Estimates, from a fitted model

compound | ML-estimated band gap [electron-volts]
Ge0.05SPb0.95, 0.55
TmVZn2O6, 2.89
GdH2BrO5, 4.95
CeK2Se2O7, 3.03
Na2Ga2Se3S, 2.88
La0.95Al0.05F3, 8.72
Zr0.2Hf0.8NBr, 2.60
CsZrAgS3, 1.80
Li2FeSn3Te8, 0.39
Ag2BePdO4, 1.36
BiPSe3, 1.05
R-3c Cs4Ba0.4Ca0.6I6, 5.17
SrCuFe4O8, 1.78
CuAl0.24Ga0.76Te2, 1.43
Ge1.94Sn0.06Sb2Te4Se, 0.59
K2Mo2.94Ru0.06O10, 2.54
P-1 RuP2O7, 1.77
Fdd2 SrMgSnSSe3, 2.21
EuCo2BiO8, 1.36
RbAs3F10, 5.91
NaNi2GaO4, 3.23
SrTiCeMnO6, 1.61
Bi2Te0.64Se2.36, 0.27
Li2ZnSiSe4, 3.08
Ir3Sn0.8Ru0.2O8, 0.93
P63 La3CuSnS6.75Se0.25, 2.30
BaSO3 (barium sulphite), 5.89
Rb2BaSe2S8, 2.42
InP0.87Sb0.13, 1.04
La0.92Ti1.08O2.28N0.66, 1.84
La2B(PO4)3, 7.67
TmSeBr, 3.06